Estimates, from a fitted model

# ML-estimated fundamental gap [eV]; ML-estimated polycrystalline bulk modulus [GPa]
Rb3Ta2PSe11, 1.6 16.9
La$_{0.98}$FeO$_{2.25}$S$_{0.75}$, 1.6 110
BaErGaCuO$_{5}$, 2.1 120
Cu$_{2}$MnSn$_{0.4}$Ge$_{0.6}$S$_{4}$, 1.9 75
CoS(SeO$_{3}$)$_{3}$, 3.4 36.4
Eu2CoGe2S6O (space group P-421m), 2.0 51
Ca$_{3}$P$_{0.94}$As$_{0.06}$Cl$_{3}$, 3.2 38.9
Sr$_{0.85}$Ba$_{0.15}$HfO$_{3}$ (space group Pnma), 5.9 162
TiAg$_{2}$S$_{3}$, 1.1 56
Zn$_{0.96}$Cu$_{0.04}$O, 3.2 140
Ba$_{3}$Ga$_{6}$Ge$_{2}$O$_{16}$, 4.6 100
CdZn3Te4, 2.0 47.1
CsMgBiSe$_{3}$, 1.3 22.0
Ge$_{2}$Bi$_{2}$Te$_{1.96}$O$_{0.04}$Se$_{3}$ (space group R-3m), 0.49 44.8
TlMnBr$_{3}$, 3.5 21.5
HfGeTe$_{3.9}$Se$_{0.1}$, 0.53 31.8